Surrogate-model predictions (not simulated directly)

formula & symmetry & theory & logarithmic derivative of the magnetic moment with respect to volume \\
\hline
tetragonal Co3IrSn4 & P4/mmm & ML-r2SCAN & 2.73 \\
tetragonal Ti2CoNiPt2In2 & P-4m2 & ML-r2SCAN & 0.74 \\
triclinic MnCoAgAuO5 & P-1 & ML-r²SCAN+U & 0.30 \\
tetragonal YMnFeSi2 & I-4m2 & ML-r2SCAN & 1.06 \\